formula	functional	remark	static relative permittivity
glassy tantalum hafnium silicon oxide (Ta0.84Hf0.09Si0.07O2.42)	ML-r2SCAN	a learned potential made the glass	17.0
glassy IGZO (Zn:In:Ga = 46:28:26)	ML-r2SCAN	a learned potential made the glass	13.5
amorphous Ga55Hf45 oxide	ML-r2SCAN	a learned potential made the glass	14.7
amorphous Ti89Pb11 oxide	ML-r2SCAN	a learned potential made the glass	32.7
amorphous Sn86Fe14 oxynitride with 40% N	ML-r2SCAN	a learned potential made the glass	21.0
glassy titanium boron oxide (Ti0.81B0.19O1.905)	ML-r2SCAN	a learned potential made the glass	24.2
glassy SiYAlON (29.2 at.% Si, 5.1 at.% Y, 1.8 at.% Al, 54.3 at.% O and 9.6 at.% N)	ML-r2SCAN	a learned potential made the glass	6.41
glassy yttrium titanium hafnium tantalum oxide (Y0.42Ti0.35Hf0.15Ta0.08O1.83)	ML-r2SCAN	a learned potential made the glass	22.1
amorphous W55Pt45 oxynitride with 28% N	ML-r2SCAN	a learned potential made the glass	15.4
glassy Se-Ge-Te-Sb (20 at.% Ge, 19 at.% Te and 7 at.% Sb, balance Se)	ML-r2SCAN	a learned potential made the glass	13.0
glassy Al-Y-O (cation ratio Al:Y = 64:36)	ML-r2SCAN	a learned potential made the glass	12.1
glassy PLaON (27.2 at.% P, 7.2 at.% La, 39.4 at.% O and 26.2 at.% N)	ML-r2SCAN	a learned potential made the glass	9.6
glassy phosphorus lanthanum bismuth oxide (P0.51La0.3Bi0.19O2.01)	ML-r2SCAN	a learned potential made the glass	13.3
amorphous Mg47As13Te31S9	ML-r2SCAN	a learned potential made the glass	13.3
glassy Se-As-Ge (31 at.% As and 15 at.% Ge, balance Se)	ML-r2SCAN	a learned potential made the glass	10.2
glassy TaLaON (19.5 at.% Ta, 14.1 at.% La, 59 at.% O and 7.3 at.% N)	ML-r2SCAN	a learned potential made the glass	21.8
glassy Si0.876N0.124:H (11 at.% H, ρ = 2.243 g/cm³)	ML-r2SCAN	a learned potential made the glass	14.9
glassy titanium germanium strontium oxide (Ti0.63Ge0.3Sr0.07O1.93)	ML-r2SCAN	a learned potential made the glass	17.8
glassy IGTO (Sn:Ga:In = 43:33:24)	ML-r2SCAN	a learned potential made the glass	14.2
amorphous Te42Zr36Si18Al4 oxide	ML-r2SCAN	a learned potential made the glass	14.7
glassy H-C-Y-Ni (27 at.% C, 22 at.% Y and 11 at.% Ni, balance H, ρ = 2.289 g/cm³)	ML-r2SCAN	a learned potential made the glass	15.1
amorphous Zn53Sn47 oxide	ML-r2SCAN	a learned potential made the glass	14.6
glassy tin silicon gallium zinc oxide (Sn0.67Si0.19Ga0.08Zn0.06O1.9)	ML-r2SCAN	a learned potential made the glass	12.2
glassy S-Ag-Al-Te (21 at.% Ag, 15 at.% Al and 14 at.% Te, balance S)	ML-r2SCAN	a learned potential made the glass	16.5